Surrogate-model predictions

[ML-r²SCAN+rVV10] CsCl-type PrCd(111) covered by TiSi2(001) [Fddd]: work of separation W_sep = 2.22 J/m2
[ML-r²SCAN+rVV10] scheelite-type SrZnF4(101) covered by cubic V3Sb(110) (remark: this method failed a lab check: work of separation): work of separation W_sep = 2.45 J/m2
[ML-r²SCAN+rVV10] β-TeO3(01-12) covered by cubic ZrMo2(110) (remark: this method failed a lab check: work of separation): work of separation W_sep = 8.18 J/m2
[ML-r²SCAN+rVV10] Pnma Ni2Si(100) on Pm-3m Ti3InN(111): work of separation W_sep = 4 J/m2
[ML-r²SCAN+rVV10] CaTiO3(100)/Ag(001) interface (remark: this method failed a lab check: a work of adhesion's change between two substrates): work of separation W_sep = 0.72 J/m2
[ML-r²SCAN+rVV10] orthorhombic Pd3S(111) covered by rutile IrO2(101): work of separation W_sep = 2.13 J/m2
[ML-r²SCAN+rVV10] Pm-3m LaSn3(100) on Fm-3m HoN(100) (remark: this method failed a lab check: work of separation): work of separation W_sep = 1.48 J/m2
[ML-r²SCAN+rVV10] hexagonal VB2(10-12) covered by cubic ScSb(100): work of separation W_sep = 2.81 J/m2
[ML-r²SCAN+rVV10] R-3m PdCoO2(01-12) on P63/mmc Tc(0001): work of separation W_sep = 3.22 J/m2
[ML-r²SCAN+rVV10] NiAs-type RhTe(10-10) covered by tetragonal V3B2(100): work of separation W_sep = 3.25 J/m2
[ML-r²SCAN+rVV10] cubic Nb3Pt(111) covered by fcc Pt(111): work of separation W_sep = 5.4 J/m2
[ML-r²SCAN+rVV10] P63/mmc Ti(10-11) on I4/m Ti5Se4(110): work of separation W_sep = 2.7 J/m2
[ML-r²SCAN+rVV10] C2/m NbSb2(10-1) on Pnma BaSi2O5(100) (remark: this method failed a lab check: work of separation): work of separation W_sep = 0.29 J/m2
[ML-r²SCAN+rVV10] zinc-blende ZnTe(110) covered by rutile RuO2(110) (remark: this method failed a lab check: work of separation): work of separation W_sep = 0.68 J/m2
[ML-r²SCAN+rVV10] orthorhombic W2C(010) covered by monoclinic Ta6S(100): work of separation W_sep = 5.34 J/m2
[ML-r²SCAN+rVV10] trigonal HfS2(0001) covered by cubic Cs2PbCl6(111): work of separation W_sep = 0.22 J/m2
[ML-r²SCAN+rVV10] hexagonal SrAs(10-10) covered by rhombohedral CuInO2(11-20): work of separation W_sep = 1.6 J/m2
[ML-r²SCAN+rVV10] C15 YPt2(110) covered by orthorhombic ZrGe2(010): work of separation W_sep = 3.21 J/m2
[ML-r²SCAN+rVV10] monoclinic CuAl(10-1) covered by L10 MnPt(001): work of separation W_sep = 3.37 J/m2
[ML-r²SCAN+rVV10] cubic ErSb(100) covered by A15 Cr3Si(110): work of separation W_sep = 2.84 J/m2
[ML-r²SCAN+rVV10] cubic ScPt(110) covered by cubic Nb3Sn(110): work of separation W_sep = 3.36 J/m2
[ML-r²SCAN+rVV10] tetragonal LaCuOSe(101) covered by CsCl-type ThTe(111) (remark: this method failed a lab check: work of separation): work of separation W_sep = 1.49 J/m2
[ML-r²SCAN+rVV10] rhombohedral TlBiTe2(0001) covered by cubic BaO(100): work of separation W_sep = 0.31 J/m2
[ML-r²SCAN+rVV10] orthorhombic CoB(210) covered by orthorhombic ZrPtGe(100): work of separation W_sep = 4.18 J/m2
[ML-r²SCAN+rVV10] fcc Pt(100) covered by bcc Nb(100): work of separation W_sep = 5.47 J/m2
[ML-r²SCAN+rVV10] orthorhombic Ge2ON2(100) covered by trigonal La2O3(0001): work of separation W_sep = 2.15 J/m2
[ML-r²SCAN+rVV10] C-terminated Ti3AlC(001)/Pb(001) interface (remark: this method has passed no lab check, and failed one on pairs that react): work of separation W_sep = 1.58 J/m2
[ML-r²SCAN+rVV10] orthorhombic BaI2(101) covered by bcc Na(110) (remark: this method failed a lab check: work of separation): work of separation W_sep = 0.31 J/m2
[ML-r²SCAN+rVV10] tetragonal BaZrN2(001) covered by cubic BaMoO3(110) (remark: this method failed a lab check: work of separation): work of separation W_sep = 0.71 J/m2
[ML-r²SCAN+rVV10] α-V3S(110) covered by cubic HfRu(110): work of separation W_sep = 3.51 J/m2
[ML-r²SCAN+rVV10] monoclinic ZrTe3(001) covered by 413 MAX phase AlTi4N3(0001): work of separation W_sep = 2.38 J/m2
[ML-r²SCAN+rVV10] cubic BP(100) covered by cubic CdTe(100): work of separation W_sep = 1.56 J/m2